Estimates for ideal, clean interfaces

{"compound": "Fm-3m YH2(111) on P63mc ZnS(0001)A [4H polytype]", "method": "ML-predicted r2SCAN+rVV10", "remark": "this method failed a lab check: work of separation", "work of separation W_sep [J/m²]": 1.04}
{"compound": "K(111) [Im-3m]/NbGa3(001) [I4/mmm] stack", "method": "ML-predicted r2SCAN+rVV10", "work of separation W_sep [J/m²]": 1.11}